# Estimates from a network trained on simulations for known or invented materials (not simulated directly)

With ML-r2SCAN+U, we obtain for CoMn₄O₈ (No. 12) a zero-point energy correction of 75 meV/atom. Calculations on AcNbNp₃O₁₂ (No. 12) with ML-r2SCAN yield a zero-point energy correction of 58.5 meV/atom.